Ca<sub>3</sub>Ba<sub>3</sub>P<sub>8</sub>O<sub>26</sub> (space group P-1) was studied in ML-DFT (r2SCAN), where its predicted gap slope with log volume equals -4.40 eV.

Ge<sub>2</sub>PbCl<sub>8</sub> (space group P-1) was studied in ML-r2SCAN+U+rVV10, where its predicted gap slope with log volume equals 1.12 eV.